ML estimates for possibly hypothetical materials (not calculations).

We ran ML-DD-RSH-CAM with spin-orbit coupling on Zn$_4$Zr$_3$HfN$_8$ [P3m1] and found that its estimated energy band gap is 3.12 eV.